Q: What does ML-r²SCAN+rVV10 give for a-Ag-Te-Co-In (36 at.% Te, 16 at.% Co and 11 at.% In, balance Ag) (remark: a learned potential made the glass)?
A: The Young's modulus is 41.4 GPa.